{"compound": "CaZr2O5", "space_group": "C2/c, monoclinic", "system": "(110) facet", "method": "ML-r2SCAN", "mean tensile surface stress (τ_11 + τ_22)/2 [N/m]": 0.83}
{"compound": "Y2Zr8Ga9Sn3Ru2", "space_group": "P21/c, monoclinic", "method": "ML-r2SCAN", "bulk modulus [GPa]": 112}
{"compound": "AgScSi2O6", "space_group": "C2/c, monoclinic", "method": "ML-r2SCAN", "double refraction": 0.046}
{"compound": "Li2ZrSeO6", "space_group": "R3, rhombohedral", "method": "ML-r2SCAN", "maximum energy harvesting figure of merit [GPa]": 4.51}
{"compound": "Au2NiRu", "space_group": "Amm2", "method": "ML-r2SCAN", "reflectivity for light of wavelength 550 nm [%]": 66.3}
{"compound": "Y2ThO5", "space_group": "Cmcm", "system": "at 300 K", "method": "ML-r2SCAN", "lattice component of thermal conductivity (κ_l) [W/(m K)]": 9.7}
{"compound": "C15H11Sr3O3", "space_group": "Cc, monoclinic", "method": "ML-r2SCAN + SOC", "VB spin splitting [meV]": 0.00}
{"compound": "Au3CuSn", "space_group": "Pmmn", "method": "ML-r2SCAN", "single-crystal elastic constant C44 [GPa]": 19.8}
{"compound": "Hf10I6Br9Cl15", "space_group": "R-3m, rhombohedral", "method": "ML-r2SCAN+rVV10 shifted to the HSE06 gap", "E_onset (direct absorption, α = 10/μm) [eV]": 1.56}
{"compound": "Sc2RhAl", "space_group": "P4/mmm, tetragonal", "method": "ML-r2SCAN", "bare Drude plasma energy [eV]": 4.43}
{"compound": "Ba4RaCr2Si4RhO19", "space_group": "P-1, triclinic", "method": "ML-r2SCAN", "energy separation to the next valence band of the same spin [eV]": 0.044}
{"compound": "MnIr2Al8", "space_group": "Immm, orthorhombic", "method": "ML-r2SCAN", "maximum ρλ over the transport axes [×10⁻¹⁶ Ω m²]": 88}